Estimated by a model fitted to DFT

When Ni(001) on MoSi-terminated Mo3Si(001) is calculated with ML-predicted r2SCAN+rVV10 (remark: this method has passed no lab check, and failed one on pairs that react), the reversible work per unit area to separate the interface into two free surfaces is 4.6 J m⁻².
When Cm B4C(010) on Fm-3m KCl(100) is calculated with ML-predicted r2SCAN+rVV10, the work per unit area to separate the interface into two free surfaces is 0.3 J m⁻².
We ran ML-predicted r2SCAN+rVV10 on Sr3Ti2O7(001) on AgScO2(0001) and found that its work per unit area to separate the interface into two free surfaces is 1.1 J m⁻².
We ran ML-predicted r2SCAN+rVV10 on C2 Ni5Ge3(110) on P63/mmc Hf(10-11) and found that its work per unit area to separate the interface into two free surfaces is 4.3 J m⁻².
We ran ML-predicted r2SCAN+rVV10 on TiO2(100) [P42/mnm] on KCl(100) and found that its work per unit area to separate the interface into two free surfaces is 0.4 J m⁻².
When BaZrO3(100) on Ba3TiS5(001) is calculated with ML-predicted r2SCAN+rVV10, the work per unit area to separate the interface into two free surfaces is 0.9 J m⁻².
We ran ML-predicted r2SCAN+rVV10 on Pm-3m VRh3(110) on I4/mcm TiSb2(101) and found that its work per unit area to separate the interface into two free surfaces is 3.6 J m⁻².
We ran ML-predicted r2SCAN+rVV10 on P63/mmc NiAs(10-10) on I41/amd Mo2N(001) and found that its work per unit area to separate the interface into two free surfaces is 2.2 J m⁻².
When NiGe(101) on SiSe2(010) is calculated with ML-predicted r2SCAN+rVV10 (remark: this method failed a lab check: work of separation), the work per unit area to separate the interface into two free surfaces is 0.5 J m⁻².
We ran ML-predicted r2SCAN+rVV10 on I4/mcm Ni2B(101) on P63/mmc RhTe(10-10) and found that its work per unit area to separate the interface into two free surfaces is 2.3 J m⁻².
We ran ML-predicted r2SCAN+rVV10 on V(110) on CoSi2(110) (remark: this method has passed no lab check, and failed one on pairs that react) and found that its reversible work per unit area to separate the interface into two free surfaces is 4.6 J m⁻².
We ran ML-predicted r2SCAN+rVV10 on Ca(111) on ReB2(10−10) (remark: this method has passed no lab check, and failed one on pairs that react) and found that its reversible work per unit area to separate the interface into two free surfaces is 2.9 J m⁻².
When Bi3Se4(0001) on NiGe(101) is calculated with ML-predicted r2SCAN+rVV10, the work per unit area to separate the interface into two free surfaces is 1.4 J m⁻².
We ran ML-predicted r2SCAN+rVV10 on IrGe(011) on SrHg(100) and found that its work per unit area to separate the interface into two free surfaces is 2.3 J m⁻².
When TaRu(101) on LaRh2(110) is calculated with ML-predicted r2SCAN+rVV10, the work per unit area to separate the interface into two free surfaces is 4.1 J m⁻².
We ran ML-predicted r2SCAN+rVV10 on TiO2(101) [I41/amd] on BP(110) and found that its work per unit area to separate the interface into two free surfaces is 0.9 J m⁻².
We ran ML-predicted r2SCAN+rVV10 on Ta5Si3(110) on K2SiF6(110) (remark: this method failed a lab check: work of separation) and found that its work per unit area to separate the interface into two free surfaces is 0.4 J m⁻².
We ran ML-predicted r2SCAN+rVV10 on P6/mmm LaZn5(10-10) on R-3m Sb(01-15) and found that its work per unit area to separate the interface into two free surfaces is 1.6 J m⁻².
We ran ML-predicted r2SCAN+rVV10 on Pt3Sn(111) on CaF2(110) (remark: this method failed a lab check: a work of adhesion's change between two substrates) and found that its reversible work per unit area to separate the interface into two free surfaces is 0.6 J m⁻².
We ran ML-predicted r2SCAN+rVV10 on Imm2 Cu2GeTe3(010) on Fm-3m RbF(100) (remark: this method failed a lab check: work of separation) and found that its work per unit area to separate the interface into two free surfaces is 0.2 J m⁻².
When ZrB2(10-11) on Al(111) is calculated with ML-predicted r2SCAN+rVV10, the work per unit area to separate the interface into two free surfaces is 2.7 J m⁻².
We ran ML-predicted r2SCAN+rVV10 on Rh2P(110) on Sr2B2O5(001) (remark: this method failed a lab check: work of separation) and found that its work per unit area to separate the interface into two free surfaces is 1.1 J m⁻².
We ran ML-predicted r2SCAN+rVV10 on Ba2OTe(001) on MgNb2O6(110) and found that its work per unit area to separate the interface into two free surfaces is 0.7 J m⁻².
When MnPS3(001) on V2O5(001) is calculated with ML-predicted r2SCAN+rVV10, the work per unit area to separate the interface into two free surfaces is 0.2 J m⁻².
We ran ML-predicted r2SCAN+rVV10 on Be(0001) on Ta2O5(100) (B-type pentoxide structure) (remark: this method failed a lab check: a work of adhesion's change between two substrates) and found that its reversible work per unit area to separate the interface into two free surfaces is 0.8 J m⁻².
When Ta2Si(112) on RuAl(100) is calculated with ML-predicted r2SCAN+rVV10, the work per unit area to separate the interface into two free surfaces is 6.2 J m⁻².
When P63/mmc PtSn(10-10) on R3m MoS2(0001) is calculated with ML-predicted r2SCAN+rVV10 (remark: this method failed a lab check: work of separation), the work per unit area to separate the interface into two free surfaces is 0.5 J m⁻².
We ran ML-predicted r2SCAN+rVV10 on XeF4(10-2) on InGaP2(001) [zincblende (100)] and found that its work per unit area to separate the interface into two free surfaces is 1.7 J m⁻².
We ran ML-predicted r2SCAN+rVV10 on Y3Ge5(011) on HfSe3(101) (remark: this method failed a lab check: work of separation) and found that its work per unit area to separate the interface into two free surfaces is 1 J m⁻².
We ran ML-predicted r2SCAN+rVV10 on Pb(100) on Ni3Ge(100) and found that its work per unit area to separate the interface into two free surfaces is 3.1 J m⁻².
When In(101) on Ti-terminated Ti2SnC(0001) is calculated with ML-predicted r2SCAN+rVV10 (remark: this method has passed no lab check, and failed one on pairs that react), the reversible work per unit area to separate the interface into two free surfaces is 3.1 J m⁻².
When Ag(001) on Sn-ended Ti2SnC(0001) (211 MAX structure) is calculated with ML-predicted r2SCAN+rVV10 (remark: this method has passed no lab check, and failed one on pairs that react), the reversible work per unit area to separate the interface into two free surfaces is 1.9 J m⁻².